Estimates, from a fitted model

ML-estimated band gap [electronvolts]:
KZnSe (potassium zinc selenide) is 2.2
GaP0.6Sb0.4 is 1.5
Pd(NO3)2 is 2.2
Cs5Lu3Zn6S13 (cesium lutetium zinc sulfide) is 3.5
Y2Cd0.06Zn0.94S4 is 2.7
MnPbIO4 is 2.6
Eu0.99Sm0.01Y15O24 (europium samarium yttrium oxide) is 5.2
Cs2NaY0.7Lu0.3Cl6 is 7.1
BaAl2Se4 is 4.2
LiPbS4SbSr is 1.7
Mg0.8832Sr0.0368Ga2O4 (magnesium strontium gallium oxide) [Fd-3m] is 5.2
Na1.8Li0.2Ti6O13 (sodium lithium titanium oxide) is 3.4
ZnInGaS4 (zinc indium gallium sulfide) is 3.2
Pr6W2S6O27 is 3.7
Na2Ga2GeS0.24Se5.76 is 2.6
Mg0.9Ni0.1Nb2O6 (magnesium nickel niobium oxide) is 3.6
Te0.76Se0.24 is 0.65
Tl2S3 (thallium sulfide) is 1.7
GeC is 2.6
Ga0.95Hg0.02Sb0.98Te0.05 is 0.67
CdSb2 (cadmium antimonide) is 0.58
RbCu3Sn2O6 (rubidium copper tin oxide) is 2.1
CuScP2Se6 is 1.5
CuTe2Ga0.42In0.58 is 1.1
CrRbTe2 (chromium rubidium telluride) is 0.8
P2Sn3S3 is 1.2
Sc2Ge2O7 is 5.6
In2HgO4 (indium mercury oxide) is 2.4
RuHg3(TeCl3)2 is 2.2
CdIBr is 3.8
LiCu2.4Ag0.6TiS4 is 2.1
CdGa0.04Al3.96Sb4S is 1.5